ML estimates for materials that may not exist

ML-r2SCAN+rVV10 run on film of CoGa(110) on ZnTe(100), fit 2 (remark: this method failed a lab check) finished: interfacial work of separation = 1.3 J/m2
ML-DFT (r2SCAN) run on MnCoIn₂ [P4/mmm], (1 0 2) face finished: work function = 4.3 eV